Estimates for ideal, clean interfaces

compound  theory  separation work [J/m^2]
YbHg(110) deposited on LaRh2(100)  ML-r2SCAN+rVV10  2.43
NaMgF3(001) deposited on ZnAs(010)  ML-r2SCAN+rVV10  0.49
MgTiO3(0001) deposited on MgMoN2(0001)  ML-r2SCAN+rVV10  3.05
TaRuSb(100) deposited on MgSiAs2(001)  ML-r2SCAN+rVV10  2.25